At the ML-HSE06 level, intermetallic Sr3Ir4Al4 [I-43m, no. 217] shows an estimated energy gap of 0.00 eV.
According to ML-r2SCAN+rVV10, the ML SnS/Nb (110) interface has an unrelaxed W_sep of 4.46 J/m2.